Surrogate-model predictions

crystal & theory & remark & work of separation [J/m²] \\
\hline
interface between Ce (001) and tugarinovite-type MoO$_2$ ($\bar{1}$01) & surrogate r²SCAN+rVV10 & this method has passed no lab check, and failed one on pairs that react & 3.57 \\
Li$_3$Sb (111) with a CaI$_2$ (0001) overlayer & surrogate r²SCAN+rVV10 & - & 0.23 \\
K$_3$Bi (0001) with a rhombohedral MoS$_2$ (0001) overlayer & surrogate r²SCAN+rVV10 & - & 0.43 \\
TaN (10$\bar{1}$0) (P$\bar{6}$2m) with a Nb$_5$Si$_3$ (100) overlayer & surrogate r²SCAN+rVV10 & - & 4.17 \\
interface between Ir (111) and SiO$_2$ (110) (rutile type) & surrogate r²SCAN+rVV10 & this method failed a lab check: a work of adhesion's change between two substrates & 0.82 \\
AgI (110) with an AgAlTe$_2$ (101) overlayer & surrogate r²SCAN+rVV10 & - & 0.31 \\
Ba$_2$PbO$_4$ (001) with an IrGe$_4$ (10$\bar{1}$1) overlayer & surrogate r²SCAN+rVV10 & this method failed a lab check: work of separation & 1.36 \\
interface between TiN (001) and wurtzite-type BeO (10$\bar{1}$0) & surrogate r²SCAN+rVV10 & this method failed a lab check: a work of adhesion's change between two substrates & 0.74 \\
Cmmm Ta5B6(010) on Cmc21 Ag2GeS3(110) & surrogate r²SCAN+rVV10 & this method failed a lab check: work of separation & 3.08 \\
Ni$_3$P (110) with a Re (0001) overlayer & surrogate r²SCAN+rVV10 & - & 3.71 \\
YH$_2$ (111) with a ScB$_2$ (0001) overlayer & surrogate r²SCAN+rVV10 & - & 3.42 \\
RuAs$_2$ (010) with an Ag (111) overlayer & surrogate r²SCAN+rVV10 & this method failed a lab check: work of separation & 1.6 \\
C2/m TaTe2(20-1) on C2/m TaSb2(10-1) & surrogate r²SCAN+rVV10 & - & 0.46 \\
BaTe$_2$ (112) with a Mo$_3$Ge (110) overlayer & surrogate r²SCAN+rVV10 & this method failed a lab check: work of separation & 2.5 \\
SrS (100) with a RbIO$_3$ (11$\bar{2}$0) overlayer & surrogate r²SCAN+rVV10 & - & 0.51 \\
Cmcm Pd3Te2(010) on P4mm BaTiO3(100) & surrogate r²SCAN+rVV10 & this method failed a lab check: work of separation & 1 \\
Cu$_3$TaSe$_4$ (100) with a Cu$_3$VSe$_4$ (100) overlayer & surrogate r²SCAN+rVV10 & - & 1.19 \\
interface between Cu$_3$Au (111) and C40-type NbSi$_2$ (0001) & surrogate r²SCAN+rVV10 & this method has passed no lab check, and failed one on pairs that react & 3.23 \\
P63/mmc Ta3AlC2(0001) on I41/amd Sn(110) & surrogate r²SCAN+rVV10 & - & 3.13 \\
CrBr$_3$ (0001) with a Cr$_2$AlC (0001) overlayer & surrogate r²SCAN+rVV10 & this method failed a lab check: work of separation & 0.41 \\
Nd$_2$O$_2$S (0001) with an YSi (111) overlayer & surrogate r²SCAN+rVV10 & this method failed a lab check: work of separation & 1.12 \\
α-W (110) with a Ni (100) overlayer & surrogate r²SCAN+rVV10 & - & 5.34 \\
P213 CoSi(110) on I4/mcm Nb5Si3(110) & surrogate r²SCAN+rVV10 & - & 3.66 \\
NbP (001) with a Ho (10$\bar{1}$1) overlayer & surrogate r²SCAN+rVV10 & - & 3.65 \\